Estimates for ideal, clean interfaces

ML-predicted r2SCAN+rVV10 predicts that Pm-3m Cu3Au(111) on I4/mmm WSi2(110) has a work of separation of 3.26 J/m².
ML-predicted r2SCAN+rVV10 gives a Cu₃Au (100)/InGaP₂ (001) [zincblende (100)] junction (remark: this method failed a lab check: work of separation) a work of separation of 2.1 J/m².
ML-predicted r2SCAN+rVV10 gives Re-ended ReB₂ (0001) (rhenium diboride type) with a CoAl (110) overlayer (remark: this method has passed no lab check, and failed one on pairs that react) a work of separation of 4.8 J/m².
ML-predicted r2SCAN+rVV10 gives P63/mmc Ti3Al(10-10) on P-3m1 CaMg2Sb2(10-11) (remark: this method failed a lab check: work of separation) a work of separation of 1.66 J/m².
ML-predicted r2SCAN+rVV10 predicts that B-ended Ta₂B (001) (CuAl2 type) with a Tl (0001) overlayer (remark: this method has passed no lab check, and failed one on pairs that react) has a work of separation of 1.62 J/m².
ML-predicted r2SCAN+rVV10 gives a LaRh₂ (111)/Al (100) junction a work of separation of 2.89 J/m².
ML-predicted r2SCAN+rVV10 predicts that a PbClF (001)/CsHgF₃ (100) junction has a work of separation of 0.42 J/m².
ML-predicted r2SCAN+rVV10 predicts that a Ta₆S (001)/Ta₃N₅ (001) junction (remark: this method failed a lab check: work of separation) has a work of separation of 4.32 J/m².
ML-predicted r2SCAN+rVV10 gives a NiMnSb (111)/PtSb (10-10) junction a work of separation of 2.26 J/m².
ML-predicted r2SCAN+rVV10 gives an Yb (111)/SnO₂ (100) junction (remark: this method failed a lab check: work of separation) a work of separation of 2.92 J/m².
ML-predicted r2SCAN+rVV10 gives a Ti₃Se₄ (10-10)/monoclinic MoO₂ (10-1) junction a work of separation of 1.73 J/m².
ML-predicted r2SCAN+rVV10 predicts that an Ir (111)/Co₂MnSi (211) junction has a work of separation of 4.92 J/m².
ML-predicted r2SCAN+rVV10 gives a PdTe₂ (0001)/MgCu₂ (100) junction a work of separation of 1.73 J/m².
ML-predicted r2SCAN+rVV10 gives a CuPN₂ (110)/MgI₂ (01-11) junction a work of separation of 0.51 J/m².
ML-predicted r2SCAN+rVV10 predicts that Al-ended LiAlO₂ (101) (γ-LiAlO2 type) with a K (110) overlayer (remark: this method failed a lab check: a work of adhesion's change between two substrates) has a work of separation of 0.9 J/m².
ML-predicted r2SCAN+rVV10 gives a NdSb (100)/MoC (10-10) junction a work of separation of 2.15 J/m².
ML-predicted r2SCAN+rVV10 gives ZnF₂ (100) (rutile type) with a Pb (111) overlayer (remark: this method has passed no lab check, and failed one on pairs that react) a work of separation of 0.37 J/m².
ML-predicted r2SCAN+rVV10 gives a FeNi (001)/AlB₂ (0001) junction a work of separation of 4.39 J/m².
ML-predicted r2SCAN+rVV10 gives a Ti₂InN (0001)/Ag (111) junction a work of separation of 3.36 J/m².
ML-predicted r2SCAN+rVV10 gives a TaGe₂ (0001)/Y₅Ge₃ (0001) junction a work of separation of 2.63 J/m².
ML-predicted r2SCAN+rVV10 predicts that I4/mmm WSi2(001) on P63mc CdSe(11-20) (remark: this method failed a lab check: work of separation) has a work of separation of 1.05 J/m².
ML-predicted r2SCAN+rVV10 gives a V₂B₃ (010)/Li₃NbO₄ (100) junction (remark: this method failed a lab check: work of separation) a work of separation of 3.41 J/m².
ML-predicted r2SCAN+rVV10 predicts that a HfB₂ (0001)/Na₂Se (110) junction (remark: this method failed a lab check: work of separation) has a work of separation of 1.5 J/m².
ML-predicted r2SCAN+rVV10 gives an ErMg (111)/PtGe₂ (101) junction a work of separation of 3.11 J/m².
ML-predicted r2SCAN+rVV10 predicts that a TiSi (210)/HfO₂ (010) [Pbca] junction (remark: this method failed a lab check: work of separation) has a work of separation of 1.85 J/m².
ML-predicted r2SCAN+rVV10 gives a PtTe (0001)/MnPd (110) junction a work of separation of 1.64 J/m².
ML-predicted r2SCAN+rVV10 predicts that Pm-3m ZrRu(111) on F-43m AlAs(110) (remark: this method failed a lab check: work of separation) has a work of separation of 2.72 J/m².
ML-predicted r2SCAN+rVV10 predicts that P4/mmm MnAl(001) on I4/mcm Fe2B(001) has a work of separation of 4.59 J/m².
ML-predicted r2SCAN+rVV10 gives a CuAu₃ (100)/In₄Se₃ (010) junction (remark: this method failed a lab check: work of separation) a work of separation of 0.92 J/m².
ML-predicted r2SCAN+rVV10 gives a PdCu₃ (110)/Pb (100) junction a work of separation of 2.36 J/m².
ML-predicted r2SCAN+rVV10 predicts that a TiAl (001)/Mn₅Ge₃ (10-10) junction has a work of separation of 3.83 J/m².
ML-predicted r2SCAN+rVV10 predicts that I4/mcm Cr5B3(001) on Pnma Sb2S3(100) (remark: this method failed a lab check: work of separation) has a work of separation of 3.49 J/m².